Values estimated by a neural network for materials that may not exist (not first-principles results)

Within ML-r²SCAN, RhMnBaAs2 (I-4m2) is found to have a plasma energy ħω_p of 2.4 eV. Within ML-r²SCAN, Zn4Pd4Ti3 (Immm) is found to have a plasma energy ħω_p of 3.1 eV. Mg4PdZn2 (R-3m) was studied in ML-r²SCAN, where its plasma energy ħω_p equals 6.1 eV. Within ML-r²SCAN, Nb6Al3Zn6Cu2Ir (C2/m) is found to have a plasma energy ħω_p of 2.6 eV. Within ML-r²SCAN, RuFeIn6Sc2La (R-3m) is found to have a plasma energy ħω_p of 2.4 eV. ZnAuFeSi (I-4m2) was studied in ML-r²SCAN, where its plasma energy ħω_p equals 3.8 eV. Al3Au2CuHf3 (P-62m) was studied in ML-r²SCAN, where its plasma energy ħω_p equals 2.3 eV. Within ML-r²SCAN, Ta3ZnIn3Si2 (P-62m) is found to have a plasma energy ħω_p of 2.7 eV. Sc2NiSn2Pt3 (C2/m) was studied in ML-r²SCAN, where its plasma energy ħω_p equals 3.7 eV. Mg2LaGe2 (I4/mmm) was studied in ML-r²SCAN, where its plasma energy ħω_p equals 4.2 eV. Within ML-r²SCAN, ZnCoMnGe (F-43m) is found to have a plasma energy ħω_p of 4.7 eV. Within ML-r²SCAN, PdNiScSi3 (I4/mmm) is found to have a plasma energy ħω_p of 3.6 eV. Within ML-r²SCAN, Ni6Cu7Ti2 (P4122) is found to have a plasma energy ħω_p of 2.9 eV. Ag3Ir4Mg (P-421m) was studied in ML-r²SCAN, where its plasma energy ħω_p equals 4.4 eV. Rh2Sn17NiLa4Ca6 (P6/mmm) was studied in ML-r²SCAN, where its plasma energy ħω_p equals 2.7 eV. LaAu2ZnGa (I-4m2) was studied in ML-r²SCAN, where its plasma energy ħω_p equals 5.2 eV. Within ML-r²SCAN, In6Sc6Th5C4F22 (Fm-3m) is found to have a plasma energy ħω_p of 1.6 eV. SnGa4Zn8Mg7 (Immm) was studied in ML-r²SCAN, where its plasma energy ħω_p equals 5.8 eV. ZnCu3La3 (Pc) was studied in ML-r²SCAN, where its plasma energy ħω_p equals 2.4 eV. BiY6Se3S2 (C2/m) was studied in ML-r²SCAN, where its plasma energy ħω_p equals 3.3 eV. Within ML-r²SCAN, Ni5GeBi (P4/mmm) is found to have a plasma energy ħω_p of 3.6 eV. Mg2Y (C2/m) was studied in ML-r²SCAN, where its plasma energy ħω_p equals 3.4 eV. Within ML-r²SCAN, RhLaGeSi (P21/m) is found to have a plasma energy ħω_p of 4.0 eV. Ti3LiCN3 (Pm-3m) was studied in ML-r²SCAN, where its plasma energy ħω_p equals 2.9 eV.